README: all listed values are machine-learned estimates of what the stated method would give and should not be cited as calculations or measurements. Some random noise has been added.

The surrogate HSE06 prediction for the neutral-pair binding energy of the nearest-neighbour pair of the Al_i defect and W at a site normally held by Si in hafnon, HfSiO4 is about 4.30 eV.
We consider substitutional Ge on the B site with Sc on the B sublattice as its nearest neighbour in zinc-blende BAs, for which the surrogate HSE06 neutral-state binding energy is 0.49 eV.
At the surrogate HSE06 level, the binding energy for an adsorbed Ag atom with an added S atom on top of the layer as its nearest neighbour in monolayer WSe2 (remark: all defects neutral) is 1.64 eV.
[surrogate r2SCAN+rVV10] The relaxed interfacial work of separation for the Al3Sc(111)/WSi-ended W5Si3(110) (W5Si3 structure) boundary decorated with 1.3e15 atoms/cm² of Cl (remark: this method has passed no lab check, and failed one on pairs that react) is 2.12 J/m².
